The following values are all machine-learning estimates of the named functional's results, rather than calculations or measurements. Some random noise has been added.

In the case of the nearest-neighbour pair of Ca on the B sublattice and one F atom in an interstitial position in bulk hexagonal BN, the neutral complex binding energy from surrogate HSE06 is 1.6 eV.
Estimated overall cluster binding energy (all species neutral, positive when more stable than the fully separated parts) for the dopant-decorated vacancy Si3GaV in Ge (Fd-3m) (surrogate HSE06): 0.9 eV.
Within surrogate r2SCAN+rVV10, the relaxed separation energy per unit area for Pt(111) on delafossite-type PtCoO2(01-12) with H at 8.7 atoms per nm² trapped beneath the film (remark: this method has passed no lab check, and failed one on pairs that react) comes to 1.5 J/m2.
Evaluating the energy of segregation (dopant at the optimal interface site minus dopant in the semiconductor) for P substituting for Si at the Y/Si(110) interface (remark: an idealized interface) with surrogate r2SCAN gives -1.1 eV.
Note on WC-ended W2C(110) (ζ-Fe2N structure) coated with Ti(0001), with Zr at an areal density of 6.3 nm^-2 at the boundary (remark: this method has passed no lab check, and failed one on pairs that react): interfacial work of separation (both surfaces relaxed, impurity retained by the one that binds it more strongly) with surrogate r2SCAN+rVV10 is about 3.9 J/m².
Checked the surrogate HSE06 pair binding strength (energy by which the neutral pair lies below its separate neutral constituents) for an extra Ta atom between lattice sites with the Sn-on-Si substitution as its nearest neighbour in SiGe, ordered as zinc blende (the real alloy is random) and got about 0.13 eV.
Result for zinc-blende CdTe with Ni at an interstitial site sitting right next to substitutional In on the Cd site, surrogate HSE06 level, complex binding energy (sum of the two neutral formation energies minus that of the neutral pair): 0.73 eV.
Going by surrogate HSE06, the trapping energy (energy released when the neutral cluster binds one more neutral interstitial) for silicon containing an interstitial Cr atom attached to a cluster of two Te substituted next to a vacancy should be about 1.46 eV.
Entry for As on a host lattice site at the buried interface of Ca-covered SiGe(001) (remark: an idealized interface): surrogate r2SCAN interface segregation energy (lowest-energy interface site minus semiconductor bulk site) = about -0.3 eV.
